Surrogate-model predictions for real and hypothetical materials:

formula & symmetry & case & functional & remark & result \\
\hline
AlGaN$_{2}$(0001) contacted by LaCu$_{2}$ & - & - & ML-r²SCAN with HSE06 band edges & this method failed a lab check & n-type SBH 1.1 eV \\
Zr$_{2}$WO$_{7}$ & P4/mbm & - & ML-r²SCAN+rVV10 & - & estimated band gap 2.0 eV \\
Nd2Be2SiO7 & P-421m & - & ML-r2SCAN & - & static ε$_{r}$ 11 \\
La$_{4}$GaSiN & Cmcm & - & ML-r2SCAN & - & ω$_{p}$ 1.4 eV \\
sulfur in rhodium at 650 K & - & - & ML-r2SCAN & - & Gibbs free energy of grain boundary segregation -1.6 eV \\
CaIrPt$_{2}$ & Imma & - & ML-r2SCAN & - & formation enthalpy -0.6 eV atom⁻¹ \\
MgCr2HfS6 & R3 & - & ML-HSE06 & - & estimated band gap 1.8 eV \\
Zn$_{3}$SnO$_{2}$F$_{6}$ (101) surface & P2/m & - & ML-r²SCAN+rVV10 & - & IP 8.1 eV \\
Rb$_{8}$Li$_{8}$Mg$_{7}$TiO$_{16}$ & P1 & - & ML-r2SCAN & - & modulus of elasticity in shear 24 GPa \\
Hf5Sn4 & I4/m & - & ML-r2SCAN & - & resistivity ρ at 300 K 56 uOhm cm \\
Eu$_{6}$Si$_{4}$Ge$_{2}$O$_{21}$ & C2/c & - & ML-r2SCAN & - & estimated band gap 0.3 eV \\
CaYAs$_{2}$ (01$\bar{1}$5) surface & R$\bar{3}$m & - & ML-r²SCAN+rVV10 & - & surface energy 0.8 J m⁻² \\
In$_{x}$Ga$_{1-x}$Sb (x = 0.4375)/In$_{0.3125}$Al$_{0.25}$Ga$_{0.4375}$Sb heterojunction, pseudomorphic on Al$_{0.625}$Ga$_{0.375}$Sb(001) & - & - & ML-HSE06 + SOC & this method failed a lab check & electron barrier from In$_{0.4375}$Ga$_{0.5625}$Sb into In$_{0.3125}$Al$_{0.25}$Ga$_{0.4375}$Sb 0.3 eV \\
MnCoSeO$_{6}$ & C2/m & temperature: 300 & ML-r2SCAN & - & isotropic average of the lattice thermal conductivity tensor at room temperature without isotopic disorder (phonon Boltzmann equation, r2SCAN meta-GGA) 21 W/mK \\
Mo3Ba on amorphous Al2O3 with 7 O/nm² between them & - & - & ML-r2SCAN & a learned potential made the glass & unrelaxed W$_{ad}$ 2.0 J m⁻² \\
cubic V$_{3}$Si(100) deposited on 6H SiC(10$\bar{1}$0) & - & - & ML-r²SCAN+rVV10 & this method failed a lab check & work of separation (WoS) 4.6 J m⁻² \\
Ho$_{2}$Lu$_{2}$S$_{3}$O$_{3}$ (01$\bar{1}$) surface & P1 & from the bulk band edges & ML-HSE06 & 4f levels left out & IP 6.1 eV \\
YMgAlSnPt4 & P3m1 & (0001) surface & an ML model of the study of adsorption in HSE06 (starting from r²SCAN+rVV10's structures) & - & energy of hydrogen adsorption with the Heyd–Scuseria–Ernzerhof (HSE06) functional -0.6 eV \\
ZrTiCu (0001) surface & R$\bar{3}$m & - & ML-r2SCAN & - & E$_{vac}$ − E$_{F}$ 3.4 eV \\
YRhTe & F-43m & (110) surface, from the bulk band edges & ML-r2SCAN & - & IP 3.4 eV \\
Mg$_{2}$Al$_{4}$InAu & I$\bar{4}$2m & - & ML-r2SCAN & - & compression modulus 70 GPa \\
amorphous 51Ga$_{2}$O$_{3}$·41Al$_{2}$O$_{3}$·8Ta$_{2}$O$_{5}$ & - & - & ML-r2SCAN & a learned potential made the glass & estimated E$_{g}$ including tail states 3.6 eV \\
RbCrF4 & P4/mbm & - & ML-r²SCAN+U & without LO-TO splitting & top zone-centre optical mode 634 cm⁻¹ \\
Zr3PdN & Cmcm & - & ML-HSE06 & - & formation enthalpy -1.1 eV atom⁻¹ \\
Ba₂CoO₆W & Fm3̄m, #225 & - & ML-r2SCAN & without LO-TO splitting & top zone-centre optical mode 801 cm⁻¹ \\
W(110) on LaInO3(001) (orthorhombic perovskite structure) & - & - & ML-r²SCAN+rVV10 with HSE06 band edges & - & n-type SBH 0.9 eV \\
WSi35C36 & P3m1 & neutral C vacancy, C-rich & ML-r2SCAN & - & formation enthalpy 2.6 eV \\
Tc$_{3}$W/a-Al$_{2}$O$_{3}$ gate stack & - & - & ML-r2SCAN & a learned potential made the glass; this method failed a lab check & effective work function (EWF) 4.2 eV \\
amorphous 85SiO$_{2}$·8TiO$_{2}$·7ZrO$_{2}$ & - & - & ML-r²SCAN+rVV10 & a learned potential made the glass & elastic modulus 64 GPa \\
tantalum diboride & P6/mmm & migration of the boron vacancy, path: the easiest & ML-r²SCAN on a learned potential's paths & - & migration barrier E$_{m}$ 1.4 eV \\
sodium triniobate & P2$_{1}$/c & Na–Nb exchange defect, charge: 0 & ML-r2SCAN & - & energy required to interchange two atoms on nearby lattice sites 2.4 eV \\
MnO₄Y₂ & I4̄2d, #122 & - & ML-r²SCAN+U & - & formation enthalpy -3.3 eV atom⁻¹ \\